Estimates, from a fitted model

# room-temperature ML-estimated linear expansion coefficient for Ti0.36Nb0.64
value = '10.5 10⁻⁶/K'